Estimated by a model fitted to DFT

formula	theory	remark	work of separation [J/m²]
I-42d AgGaS2(101) on Pbam Ca2SnO4(111)	ML-estimated r2SCAN+rVV10	-	1.3
Fm-3m Pt(110) on Fm-3m CaF2(111)	ML-estimated r2SCAN+rVV10	this method failed a lab check: work of separation	0.5
Im-3m Cr(100) on F-43m BAs(100)	ML-estimated r2SCAN+rVV10	this method failed a lab check: work of separation	3.1
CuInS2(101) on top of ZnRh2O4(110)	ML-estimated r2SCAN+rVV10	-	1.7